Estimates, from a fitted model

Columns: ML-estimated band gap [eV]; ML-estimated melting point [K]; ML-estimated enthalpy of formation [eV/atom]; ML-estimated thermal conductivity [W/(m K)]
SrV2SeO8 = 2.44, 1126, -2.2, 1.73
Al₁.₉B₀.₁O₃ = 7.90, 1994, -3.4, 7.4
O₀.₉₈S₀.₀₂ [P3₂21] = 3.88, 177, 0.07, 1.90
Ca₂P₁.₈₈V₀.₁₂O₇ = 3.83, 1564, -3.1, 3.09
As₄Pb₈.₆₄Ni₀.₃₆S₁₅ [R3m] = 1.51, 856, -0.39, 0.53
NiCuTiO₄ = 2.14, 1676, -2.0, 3.35
BaMgTeF = 2.39, 1385, -2.4, 2.03
VAg₀.₀₆O₀.₉₄Cl = 1.89, 1328, -2.1, 5.1
WO₀.₇S₀.₃Se [P6₃/mmc] = 1.60, 1589, -1.1, 15.9
KAgI₂ (potassium diiodoargentate) = 3.34, 692, -1.0, 0.409
Ba₀.₉₂Sr₀.₀₈LaAgSe₂S = 2.30, 1531, -1.8, 0.88
Ca₀.₉₇Co₀.₀₃SO₄ [Cmcm] = 5.91, 1319, -2.4, 4.50
HfK₃Sb₅ [P6₃/mcm] = 0.72, 1032, -0.50, 0.84
Rb₃TeHO₄ = 4.08, 878, -1.6, 0.83
Ga₀.₃₆ZnMo₀.₆₄O₂ = 1.90, 1611, -1.7, 3.50
Sb₂S₁.₁Se₁.₉ = 1.29, 842, -0.27, 0.99
InRbTe₃S₈ = 1.90, 752, -0.35, 0.75
K₀.₅₉Rb₀.₄₁SnBr₃ [Pnma] = 2.66, 573, -1.3, 0.371
MgAlAs₀.₈V₀.₂O₅ = 4.20, 1528, -2.6, 4.07
Bi₂AlBrCl₄O₂ = 2.91, 713, -1.6, 0.69
Sr₂SbN₃ = 1.82, 1505, -0.64, 4.14
OsF₂O [Immm] = 1.12, 1009, -1.4, 12.6
Gd₂MgGeO₆ [R3̄] = 5.79, 2063, -3.2, 4.02
Si₀.₇Sn₀.₃ = 0.77, 1097, 0.05, 25.3
Cu2MnGeS3.6Se0.4 [Pmn21] = 2.11, 1147, -0.56, 1.61
Nb₃Ca₂AgO₁₀ = 3.31, 1650, -2.8, 1.30
Ag₄Sb₇S₁₂ = 1.72, 781, -0.26, 0.57
MoEuO₉P₄ = 2.28, 988, -2.3, 2.78
PtLi₂S₃ = 1.47, 1105, -0.9, 2.95
Mo₃C₈.₉₅B₀.₀₅S₂₂ = 2.47, 525, 0.02, 4.65
V3InO9 [C2/c] = 2.55, 1095, -2.2, 3.06
CaNaF₃ = 10.81, 1274, -3.7, 3.66